At the ML-r²SCAN+rVV10 level, BiCu23GaAs6PS32 in Cm, #8 shows an estimated E_g^SOC of 0.26 eV.
According to ML-r²SCAN+rVV10 shifted to the HSE06 gap, Tl2Te5 in C2/m has a direct contribution to the absorption coefficient at 589 nm of 56.3 per μm.
According to ML-r²SCAN + spin-orbit coupling, SrZrSi2O7 in P21/c, #14 has a conduction-band spin-splitting coefficient α of 0.0000 eV Å.
At the ML-r²SCAN+rVV10 level, a film of Pt3Sn(111) on α-MoB-structured MoB(112) (remark: this method failed a lab check) shows a work of adhesion (capped at twice the metal surface energy) of 3.44 J/m².
According to ML-r2SCAN, Ca2Nb3Ga2 in C2/m, #12 has a lowest of the three principal unscreened plasma energies of 1.66 eV.
At the ML-r2SCAN level, BaZn(SiN2)2 in Pbca (at 300 K) shows a lattice thermal conductivity along the c axis of 7.1 W/(m·K).
According to ML-r²SCAN+U shifted to the HSE06 gap, SrVF4 in C2/c, #15 has an Abbe number (ν_d) of 72.
At the ML-r2SCAN level, FeIrZn in Cmcm, #63 shows a phonon contribution to the Helmholtz free energy (T = 1000 K) of -391 meV per atom.